Estimated by a model fitted to DFT

- Aem2 Ta3S2(010) on I4/mmm In(001): estimated r²SCAN+rVV10 work of separation 0.5 J/m^2
- MgO2H2(0001) with a CaO2(001) overlayer: estimated r²SCAN+rVV10 work of separation 0.4 J/m^2